Machine-learning estimates, not calculations

Crystal; Theory; Ideal work of separation [J/m²]
Ba2NF(01-12) deposited on RuGa2(001); surrogate r²SCAN+rVV10; 0.8